# Surrogate-model predictions for real and hypothetical materials (not first-principles results)

[ML-r2SCAN+rVV10] YInSeS (R3m): effective mass of a hole (m*h) = 0.31 m_e
[ML-r2SCAN+rVV10] C₁₃H₁₁N₃OS (P-1): effective mass of a hole (m*h) = 9 m_e
[ML-r2SCAN+U+rVV10] WF5 (P6422): effective mass of a hole (m*h) = 16 m_e
[ML-r²SCAN] WO₂(TeO₃) (Cc): effective mass of a hole (m*h) = 2.0 m_e